Estimated by a model fitted to DFT

crystal & symmetry & case & method & result \\
\hline
theta-Al₂O₃ & C2/m & Sn–Sb complex (SnAl–SbAl) & ML-estimated HSE06 & complex binding energy (neutral defects, positive means attraction) 0.32 eV \\
monoclinic HfO2 & P21/c & In on Hf's site next to interstitial Na & surrogate HSE06 & complex binding energy ((In_Hf–Naᵢ)[+] from In_Hf[0] + Naᵢ[+], positive means attraction) 0.27 eV \\
baddeleyite (ZrO₂) & - & Ti–Ti complex (TiZr–TiZr) & ML-HSE06 & complex binding energy ((Ti_Zr–Ti_Zr)[-] from Ti_Zr[-] + Ti_Zr[0], positive means attraction) 0.14 eV \\